Estimates, from a fitted model

# ML-estimated longitudinal sound velocity [km/s]; ML-estimated Debye temperature Θ_D [K]; ML-estimated thermal conductivity [W/(m K)]
S0.0224Zr1.0976Ir0.98Sb0.9: 4.74 290 7.6
MoP2Se5: 3.11 192 4.09
BiSnH3Se2O9: 3.66 274 1.15
InHo4S9Sb: 4.34 268 0.72
LuNi0.93Co0.07Sb: 4.48 314 3.33
LuNi0.96Rh0.04In: 3.88 240 15.0
Mn2La2BaO6 (space group I4/mmm, No. 139): 5.4 363 2.04
Ge0.87Mn0.05Sb0.064Bi0.016Te: 3.16 200 1.14
YSiPd: 5.4 327 13.2
Zn0.74Mn0.0054Fe0.1746Mg0.08Al1.99O4: 8.8 750 7.8
Nd6TeO11: 5.3 366 1.52
Mn1.071Ag0.02Zn0.0027Mg0.0063Te: 3.59 190 2.04
BeSb: 5.1 361 14.8
F2: 2.49 157 2.33
V0.98Ti0.02: 6.0 391 32.0
ZnTiNi1.85Pd0.15Bi2: 4.01 256 2.77
Cu2.9Ag0.1SbSe4: 3.92 235 2.21
Ti2SiPt: 5.3 349 10.3
BeBaO2: 5.5 404 3.45
S4C: 3.28 208 3.05
Fe1.02Mo0.87Ni0.099Ru0.011P: 6.9 525 4.70
AgPrS2: 4.14 252 1.02
Ti2BS (space group P63/mmc): 8.2 650 30.4
Mg3Si2Pd5 (space group Pbca, No. 61): 5.2 315 31.8
ErSbAu: 3.54 218 1.88
Cd0.9Mn0.1GeAs2: 4.21 241 3.51
Ba0.92Ni4Sb2.41Si9.59: 5.9 418 18.6